None of the values below was calculated or measured; each is a machine-learned estimate of what the named method would yield. Some random noise has been added.

The estimated DFT (r2SCAN) functional places the segregation energy per dopant atom for Hf5Ge3 on Si(001) with the Zn_i defect at the interface (remark: an idealized interface) at -2.48 eV.
Modelling the a-Y0.8Ta0.2O1.7/SiGe3(001) heterointerface hosting Fe at an interstitial site (remark: an idealized interface; a learned potential made the glass) with estimated DFT (r2SCAN), one finds that the segregation energy is about -1.08 eV.
In the estimated DFT (r2SCAN) description of a single Bi atom replacing Ge at the interface between TiSi2 (C54) and Ge(111) (remark: an idealized interface), the bulk-to-interface transfer energy (dopant energy at the best interface site minus that in the semiconductor) is -1.9 eV.
For a system consisting of the V2C (relaxed from COD 1533881)/Si(001) interface with Te occupying one Si site (remark: an idealized interface), the estimated DFT (r2SCAN) dopant segregation energy (best interface site relative to the semiconductor interior, negative if the interface is preferred) is -1.8 eV.
Applied to Si at a site normally held by Ge placed at the a-Lu2O3-on-Ge(001) interface (remark: an idealized interface; a learned potential made the glass), estimated DFT (r2SCAN) gives the segregation energy per dopant atom as -2.1 eV.
Estimated DFT (r2SCAN) bulk-to-interface segregation energy for La3In (relaxed from COD 1538828) on Si(001) with the Ti interstitial at the interface (remark: an idealized interface): -1.61 eV.
For a single F interstitial at the interface between a-Lu0.8Nb0.2O1.7 and Ge(001) (remark: an idealized interface; a learned potential made the glass), we find the estimated DFT (r2SCAN) bulk-to-interface transfer energy (dopant energy at the best interface site minus that in the semiconductor) to be about -1.5 eV.
This section concerns the H interstitial at the plane of contact between ScSi and Ge(001) (remark: an idealized interface), whose interface segregation energy (referenced to the dopant inside the semiconductor, negative if the best interface site attracts it) in estimated DFT (r2SCAN) is -2.1 eV.
Density functional theory with estimated DFT (r2SCAN) puts the segregation energy (final minus initial energy as the dopant leaves the semiconductor interior for the best interface site) for the B_Si substitutional defect at the interface of SiGe3(001) with an overlayer of a-Ta0.8Zr0.2O2.4 (remark: an idealized interface; a learned potential made the glass) at -0.5 eV.
For a substitutional As atom at the a-Al0.7Ca0.3O1.35/SiGe3(001) interface (remark: an idealized interface; a learned potential made the glass), the estimated DFT (r2SCAN) segregation energy (dopant energy at the best interface site minus that inside the semiconductor) is -1.26 eV.
If estimated DFT (r2SCAN) is used for one Bi atom in place of a host Si atom in the interfacial region of a-La0.6Sc0.4O1.5/SiGe(001) (remark: an idealized interface; a learned potential made the glass), the resulting interfacial segregation energy is -0.5 eV.
The estimated DFT (r2SCAN) result for the best-site segregation energy of the ScNiGa2/Si(001) interface with one W atom in an interstitial position (remark: an idealized interface) is -2.37 eV.
As for Ni at an interstitial site at the interface of Si(110) with an overlayer of RhSi (remark: an idealized interface), the interfacial dopant segregation energy with estimated DFT (r2SCAN) comes out at about -1.27 eV.
Estimated DFT (r2SCAN) puts the segregation energy (best interface site versus semiconductor bulk, negative values favour pile-up) for an extra Ru atom between lattice sites at an interface site in the Nb3Ge/SiGe(110) stack (remark: an idealized interface) at -2.14 eV.
